Estimates, from a fitted model

Table. ML-estimated fundamental band gap [electron volts].
CuPtC4N4 = 3.4
Ce0.4Y0.6F2.9 = 4.8
Ba1.7Pb0.3In2Se5 = 2.0
Sr(ON)Br (#186) = 3.3
RbSbSrO4 = 3.9
Cs2AgBi0.28Sb0.72Br6 (#225) = 2.1
Pr2S2.4O0.6 = 2.8
Tl2InAlTe4 = 1.0
Na7SbS6 = 2.6
Ga2SnSiS6 = 2.4
AlSb0.24As0.76 = 1.7
Zn5CoO6 = 3.3
K2TeSe2 (#36) = 1.4
La2HgTe4 = 0.9
SrLa2MnS5 = 2.0
KYSe4 = 1.8
RbBaFe5O9 = 2.0
Eu2GdGaS5 = 2.0
Mn2Cr2Te5 = 0.37
BaLaAg7S4O14 = 3.2
FeCl1.9F0.1 = 3.9
Fe0.17Zr0.92Ti0.08Se2 (P-3m1) = 0.36
Cd0.8In1.932Sc0.168Ag0.1Te4 = 1.1
Na3Fe2B3O9 = 2.4